Estimates from a network trained on simulations for materials that may not exist (not simulated directly)

ML-DFT-r2SCAN predicts that the (112) surface of Ti6PtC4 (Cmcm) has a work function of 3.79 eV. ML-DFT-r2SCAN predicts that the (101) surface of SrRh3Si2 (Imma) has a work function of 3.57 eV. ML-DFT-r2SCAN gives a (112)-oriented Pd3Nb surface (I4/mmm) a work function of 4.79 eV. ML-DFT-PBEsol gives a (201)-oriented La3BaTe4 surface (Cmmm) a work function of 2.69 eV. ML-r²SCAN+rVV10 gives a (0001)-oriented In6CuRh5 surface (P-3m1) a work function of 4.58 eV. ML-DFT-PBEsol predicts that the (110) surface of Ca3Zr2Te15N20 (P4mm) has a work function of 4.43 eV. ML-DFT-r2SCAN gives the (121) surface of GeSeS (Imma) a work function of 5.44 eV. ML-DFT-r2SCAN predicts that a (0001)-oriented Y3NaB5 surface (P31m) has a work function of 3.35 eV. ML-r²SCAN+rVV10 predicts that the (311) surface of Sr2CaSb (P4/mmm) has a work function of 2.60 eV. ML-DFT-r2SCAN predicts that a (151)-oriented AuRh5Ca6 surface (Cmmm) has a work function of 3.01 eV. ML-DFT-r2SCAN gives a (10-1)-oriented RuNiHf2 surface (P2) a work function of 3.84 eV. ML-DFT-r2SCAN gives a (12-31)-oriented ZnV2 surface (P-3m1) a work function of 4.00 eV.